Estimates for ideal, clean interfaces

ML-estimated r²SCAN+rVV10 predicts that a body-centered cubic Nb(110)/hexagonal AlN(11-20) stack (remark: this method failed a lab check: work of separation) has a work of separation of 2.49 J/m².
ML-estimated r²SCAN+rVV10 predicts that a cubic Cs₂TeBr₆(111)/cubic ZnSe(111)B stack has a work of separation of 0.41 J/m².
ML-estimated r²SCAN+rVV10 predicts that Im-3m V(110) on P-6m2 ZrTe(11-20) has a work of separation of 2.79 J/m².
ML-estimated r²SCAN+rVV10 gives an orthorhombic ScGe(001)/orthorhombic MoO₃(100) stack (remark: this method failed a lab check: work of separation) a work of separation of 1.67 J/m².
ML-estimated r²SCAN+rVV10 gives P4/mmm TaRu(101) on Cmcm BaZnOS(110) (remark: this method failed a lab check: work of separation) a work of separation of 2.69 J/m².
ML-estimated r²SCAN+rVV10 predicts that Fd-3m LaRu2(111) on Pnma Cr3C2(001) has a work of separation of 3.04 J/m².
ML-estimated r²SCAN+rVV10 gives a β-Ta₂N(10-10)/cubic CdSe(110) stack (remark: this method failed a lab check: work of separation) a work of separation of 1.75 J/m².
ML-estimated r²SCAN+rVV10 gives an orthorhombic YGe(010)/rhombohedral Ca₂AsI(0001) stack (remark: this method failed a lab check: work of separation) a work of separation of 0.48 J/m².
ML-estimated r²SCAN+rVV10 gives a hexagonal ZrNi₃(10-10)/CrB-type NiB(111) stack a work of separation of 4.14 J/m².
ML-estimated r²SCAN+rVV10 gives a rhombohedral NaInSe₂(11-20)/monoclinic As₂S₃(010) stack a work of separation of 0.32 J/m².
ML-estimated r²SCAN+rVV10 gives a face-centered cubic Pt(111)/hexagonal close-packed Lu(10-11) stack a work of separation of 5.62 J/m².
ML-estimated r²SCAN+rVV10 gives a trigonal Sc₂C(01-11)/γ-Li₃PO₄(100) stack (remark: this method failed a lab check: work of separation) a work of separation of 0.86 J/m².
ML-estimated r²SCAN+rVV10 gives a tetragonal ZrSiS(001)/hexagonal MoN(10-10) stack a work of separation of 1.19 J/m².
ML-estimated r²SCAN+rVV10 predicts that a layered perovskite Ca₃Ti₂O₇(100)/ReO3-type ScF₃(110) stack has a work of separation of 0.89 J/m².
ML-estimated r²SCAN+rVV10 predicts that Pm-3m NbIr3(110) on Fm-3m Au(111) has a work of separation of 3.35 J/m².
ML-estimated r²SCAN+rVV10 predicts that a body-centered cubic V(110)/cubic KBr(110) stack (remark: this method failed a lab check: work of separation) has a work of separation of 0.52 J/m².